Machine-learning estimates, not calculations

diiron boride (101)/lanthanum niobate (110) was studied in ML-predicted r²SCAN+rVV10 (remark: this method failed a lab check: work of separation), where its ideal work of separation equals 1.1 J m⁻².
the nickel (001)–magnesium tungstate (−111) interface was studied in ML-predicted r²SCAN+rVV10 (remark: this method failed a lab check: a work of adhesion's change between two substrates), where its ideal work of separation equals 1.3 J m⁻².
CuZn(110) on Ti2N(110) (anti-rutile structure) was studied in ML-predicted r²SCAN+rVV10 (remark: this method has passed no lab check, and failed one on pairs that react), where its ideal work of separation equals 2.9 J m⁻².
GeAsSe (001)/zinc diphosphide (001) was studied in ML-predicted r²SCAN+rVV10, where its ideal work of separation equals 0.4 J m⁻².
Pmmn CrSBr(001) on Cmce LaOS(111) was studied in ML-predicted r²SCAN+rVV10, where its ideal work of separation equals 0.3 J m⁻².
Within ML-predicted r²SCAN+rVV10, P-6m2 LiPd(10-10) on Pnnm CuSe2(010) is found to have an ideal work of separation of 1.8 J m⁻².
Within ML-predicted r²SCAN+rVV10, PdHg (110)/magnesium silicide (111) (remark: this method failed a lab check: work of separation) is found to have an ideal work of separation of 1.6 J m⁻².
Ta2AlC (0001)/SrGa4 (112) was studied in ML-predicted r²SCAN+rVV10, where its ideal work of separation equals 3.2 J m⁻².